Estimates, from a fitted model

Columns: ML-estimated Poisson ratio; ML-estimated room-temperature thermal conductivity [W/(m K)]; ML-estimated Debye characteristic temperature [K]; ML-estimated bulk modulus B [gigapascals]
magnesium cobalt oxide Mg4Co6O13: 0.31 11.1 611 200
Cd0.46Zn0.54S: 0.34 5.7 271 68
Ge1 Pt5: 0.39 10.5 215 250
ruthenium arsenide RuAs3: 0.23 9.7 388 130
As2 Ho6 Nb3 O29 Y5: 0.30 1.38 451 150
Ti5.04C2.44Al0.468Cu0.052: 0.23 14.6 621 160
Ge2 Na2 O5: 0.27 3.76 412 56
CeNb2: 0.38 11.5 168 90
Mo0.68Ta0.32: 0.33 80 363 250
bismuth praseodymium oxide Bi0.7Pr1.3O3: 0.28 1.40 292 80
Mn2NB2: 0.23 23.2 730 200
Ca1 Ni2 Sb2 W1: 0.30 5.9 280 110
ordered W0.4Mo0.6: 0.30 134 418 290
KTbSe2: 0.24 2.67 236 39
manganese titanium boride Mn0.1Ti2.9B1.29: 0.22 25.3 629 160
C3 N1 V2 Zr2: 0.22 17.3 733 240
Nd8In4Co3O5: 0.29 3.71 258 90
As1 Cl5: 0.28 1.33 149 7.6
nickel boride NiB2 (space group P6/mmm): 0.30 49.1 726 240
Cd-Sn compound CdSn: 0.42 63 132 46
promethium sulfide Pm2S3: 0.29 2.05 309 80
magnesium nitride Mg4N: 0.25 41.8 483 55
B6Sb: 0.15 47.7 836 150
Co-Ni compound Co0.05Ni0.95: 0.30 126 470 190